Approximate values: calculated results with some random noise added.

Question: For the (Ge_Si–Cu_i) defect complex in diamond cubic silicon (Fd-3m), what is the E_bind for neutral defects (energy cost of separating the pair) in approximate DFT-HSE06? Answer: about 0.0 eV.
At the approximate DFT-HSE06 level, the E_bind for neutral defects (energy cost of separating the pair) for the (B_C–B_Si) defect complex in 4H-silicon carbide (P6_3mc) is about 2.0 eV.
Note that the approximate DFT-HSE06 E_bind for neutral defects (energy cost of separating the pair) for the (N_As–Se_As) defect complex in zinc-blende gallium arsenide (F-43m) is about 0.10 eV.
For the (Re_W–V_W) defect complex in 2H-tungsten diselenide (remark: the donor level of Re_W is probably too deep), the approximate DFT-HSE06 E_bind for neutral defects (energy cost of separating the pair) is about 1.36 eV.
This section concerns the (B_Mg–V_Mg) defect complex in rock-salt magnesium oxide, whose E_bind for neutral defects (energy cost of separating the pair) in approximate DFT-HSE06 is 6.79 eV.
Modelling the (Fe_Ga–Li_i) defect complex in β-gallium oxide with approximate DFT-HSE06, one finds that the E_bind for neutral defects (energy cost of separating the pair) is 1.09 eV.
When the (F_O–La_Hf) defect complex in tetragonal hafnium silicate (I4_1/amd) is treated with approximate DFT-HSE06, the E_bind for neutral defects (energy cost of separating the pair) is 6.84 eV.
When the (N_O–Sc_Hf) defect complex in monoclinic hafnium oxide (P2_1/c) is treated with approximate DFT-HSE06, the E_bind for neutral defects (energy cost of separating the pair) is about 1.17 eV.
For the (As_Ga–O_As) defect complex in ZB gallium arsenide, we find the approximate DFT-HSE06 E_bind for neutral defects (energy cost of separating the pair) to be 2.20 eV.
For the (N_O–V_O) defect complex in zircon-type ZrSiO4, we find the approximate DFT-HSE06 E_bind for neutral defects (energy cost of separating the pair) to be 1.08 eV.
Within approximate DFT-HSE06, the E_bind for neutral defects (energy cost of separating the pair) for In on Ga's site next to a vacancy of N in wurtzite GaN (P63mc) comes to about 0.06 eV.
